Hf$_{2}$S(0001) on a BiFeO$_{3}$(11-20) substrate was studied in ML-r2SCAN+rVV10 with HSE06 band edges (remark: this method failed a lab check), where its electron barrier equals 0.99 eV. Within ML-r2SCAN, a PtGe$_{2}$/Cd$_{2}$SeTe(110) stack is found to have an interface energy of 0.74 J/m². Within ML-r2SCAN, the (111) face of ClZr (No. 63) is found to have a surface energy of 0.42 J/m2. Within ML-r2SCAN, BeMg$_{3}$Se$_{4}$ (No. 121) is found to have an electronic permittivity by r2SCAN of 4.59. Within ML-r2SCAN+rVV10, the (100) face of Ag$_{2}$S$_{2}$SeSn (No. 36) is found to have a surface energy of 0.28 J/m2. A Ge dopant on a Si site in F$_{2}$OSi (No. 38) was studied in an ML model of the study of a defect (r2SCAN+rVV10, against HSE06's band edges, with one trapped carrier's self-interaction removed) (remark: further charges may be stable), where its defect's formation energy in mid-gap, under the growth that favours it equals 0.87 eV. Ge$_{2}$PdYZn (No. 119) was studied in ML-r2SCAN, where its phonon-limited resistivity at 300 K equals 20.6 μΩ cm. Within ML-r2SCAN, the (112) surface of Y2Fe3CoSi4 (P-4m2) is found to have a surface energy of 1.69 J/m2. PtSb(10-11) on a SiC(110) (F-43m) substrate was studied in ML-r2SCAN+rVV10 with HSE06 band edges (remark: this method failed a lab check), where its electron barrier equals 0.75 eV. Within ML-r2SCAN, amorphous Al49Mg20Si17Ca14 oxynitride with 40% N (remark: a learned potential made the glass) is found to have a static dielectric constant of 10.0. Sb$_{0.45}$Se$_{0.37}$Ge$_{0.18}$ glass was studied in ML-r2SCAN with HSE06's shift (remark: a learned potential made the glass; this method failed a lab check), where its predicted Tauc gap equals 0.49 eV. Within ML-r2SCAN+D4, Cr$_{4}$PTa$_{3}$Te$_{13}$ (No. 44) is found to have a shear modulus of 18.6 GPa. Within ML-r2SCAN+rVV10 with HSE06 band edges, BaO$_{2}$(001) on SrH$_{2}$(001) is found to have a valence offset (film less substrate) of -0.46 eV. Sr3Ca2Zn2Cd3Cu10O20 (Pmm2) was studied in ML-r2SCAN, where its mean electron mass equals 1.01 m_e. The (101) face of Co$_{2}$O$_{8}$RaV$_{2}$ (No. 142) (from the bulk band edges) was studied in ML-HSE06, where its ionization energy equals 6.56 eV. the In$_{0.125}$Ga$_{0.875}$As$_{0.1875}$Sb$_{0.8125}$/AlAs$_{1-x}$Sb$_{x}$ (x = 0.625) heterojunction, (001) orientation, at the in-plane lattice constant of InP was studied in ML-HSE06 + SOC (remark: this method failed a lab check), where its hole barrier from the first layer into the second equals 0.68 eV.